Machine-learning estimates, not calculations

Calculations on a Zr$_{5}$Al$_{3}$C(10$\bar{1}$0) [P6$_{3}$/mcm]/Ca$_{3}$WO$_{6}$(010) [P2$_{1}$/c] stack with surrogate r2SCAN+rVV10 (remark: this method failed a lab check: work of separation) yield a work per unit area to separate the interface into two free surfaces of 2.21 J/m².

With surrogate r2SCAN+rVV10, we obtain for a Nb$_{3}$Ge(111) [Pm$\bar{3}$n]/K(111) [Im$\bar{3}$m] stack a work per unit area to separate the interface into two free surfaces of 0.97 J/m².

Calculations on the LiF(001)/Sb(0001) interface with surrogate r2SCAN+rVV10 (remark: this method failed a lab check: a work of adhesion's change between two substrates) yield a reversible work per unit area to separate the interface into two free surfaces of 0.24 J/m².

With surrogate r2SCAN+rVV10, we obtain for a RuSi(110) [P2$_{1}$3]/CdTe(110) [F$\bar{4}$3m] stack a work per unit area to separate the interface into two free surfaces of 1.41 J/m².

With surrogate r2SCAN+rVV10, we obtain for a CaMg$_{2}$N$_{2}$(10$\bar{1}$1) [P$\bar{3}$m1]/GeO$_{2}$(110) [P4$_{2}$/mnm] stack a work per unit area to separate the interface into two free surfaces of 1.01 J/m².

With surrogate r2SCAN+rVV10, we obtain for a ZrTe(10$\bar{1}$0) [P$\bar{6}$m2]/K$_{2}$Se$_{3}$(110) [Cmc2$_{1}$] stack (remark: this method failed a lab check: work of separation) a work per unit area to separate the interface into two free surfaces of 0.29 J/m².

Calculations on an YGa$_{2}$(0001) [P6/mmm]/Tb(10$\bar{1}$1) [P6$_{3}$/mmc] stack with surrogate r2SCAN+rVV10 yield a work per unit area to separate the interface into two free surfaces of 2.49 J/m².

Calculations on a MgS(100) [Fm$\bar{3}$m]/Cu$_{3}$VS$_{4}$(110) [P$\bar{4}$3m] stack with surrogate r2SCAN+rVV10 yield a work per unit area to separate the interface into two free surfaces of 0.68 J/m².

Calculations on a TaRu(110) [P4/mmm]/Li$_{2}$Te(110) [Fm$\bar{3}$m] stack with surrogate r2SCAN+rVV10 (remark: this method failed a lab check: work of separation) yield a work per unit area to separate the interface into two free surfaces of 1.39 J/m².

With surrogate r2SCAN+rVV10, we obtain for a Ti$_{3}$Al(0001) [P6$_{3}$/mmc]/TlI(010) [Cmcm] stack (remark: this method failed a lab check: work of separation) a work per unit area to separate the interface into two free surfaces of 1.38 J/m².

With surrogate r2SCAN+rVV10, we obtain for R-3m PtCoO2(01-12) on C2/m TaAs2(20-1) a work per unit area to separate the interface into two free surfaces of 1.69 J/m².

Calculations on a TiGe$_{2}$(111) [Fddd]/Pd$_{20}$Te$_{7}$(01$\bar{1}$2) [R$\bar{3}$] stack with surrogate r2SCAN+rVV10 yield a work per unit area to separate the interface into two free surfaces of 2.21 J/m².